Estimated by a model fitted to DFT

- orthorhombic Si2N2O, Y on the Si sublattice adjacent to the Li-on-Si substitution: ML-estimated HSE06 (remark: shallow levels aren't counted) transition level above valence band (-2/-3) 3.41 eV
- cubic In2O3, Cu on the In sublattice as a nearest neighbour of Zr at a site normally held by In: surrogate HSE06 (remark: shallow levels aren't counted) transition level above valence band (+2/+1) 0.15 eV
- wurtzite GaN (P63mc), nearest-neighbour pair of Zr occupying one Ga site and Mn occupying one Ga site: ML-estimated HSE06 complex binding energy for total charge 0 0.61 eV
- monoclinic HfO2 (P21/c), La-on-Hf substitution and Ba at a site normally held by Hf side by side: ML-predicted HSE06 binding energy of the neutral pair 0.7 eV
- α-quartz SiO2, 1NN complex of the F interstitial with the O vacancy: estimated HSE06 equilibrium binding energy at mid-gap 1.92 eV
- germanium, nearest-neighbor pair of Be at a Ge site and Al replacing a Ge atom: estimated HSE06 complex binding energy for total charge -1 -0.23 eV
- zircon, ZrSiO4, Sn in place of one Zr atom beside substitutional Fe on the Si sublattice: estimated HSE06 (remark: shallow levels aren't counted) ε(-2/-3) − E_V 5.63 eV
- rhombohedral LaAlO3, Sn on La's site next to Ti on La's site: ML-predicted HSE06 binding energy (positive if they attract) (Sn_La(-1) + Ti_La(-1) → Sn_La–Ti_La(-2)) 0.19 eV
- zinc-blende GaP, Hf at a site normally held by Ga in the first coordination shell of Ge on the Ga sublattice: surrogate HSE06 E_B (neutral) -0.22 eV
- AlAs, Si(i), q = 0, zinc-blende: ML-estimated r2SCAN diffusion barrier 0.98 eV
- 2H-MoS2 (P63/mmc), first-neighbour pair formed by an interstitial F atom and a single In atom replacing Mo: ML-estimated HSE06 (remark: shallow levels aren't counted) ε(-2/-3) referenced to the valence band edge 0.91 eV
- 4H-SiC, nearest-neighbour pair of the Fe_i defect and Ti at a site normally held by Si: ML-HSE06 charge-conserving binding energy for Ti_Si(0) + Fe_i(+1) → Ti_Si–Fe_i(+1) 0.53 eV
- zinc-blende ZnS, 0 state of Te on the S site paired with a S vacancy: ML-estimated r2SCAN kinetic barrier to long-range diffusion 2.77 eV
- β-trisilicon tetranitride, interstitial vanadium diffusion, 3+ charge state: ML-estimated HSE migration barrier 0.74 eV
- SiGe, ordered as zinc blende (the real alloy is random), substitutional S on the Ge site immediately neighbouring a single C atom replacing Ge: estimated HSE06 pair binding energy for a Fermi level at the valence band's top -0.02 eV
- C, Mn substituting C and migrating via a C vacancy with charge 0, diamond-cubic: surrogate r2SCAN kinetic barrier to long-range diffusion 7.51 eV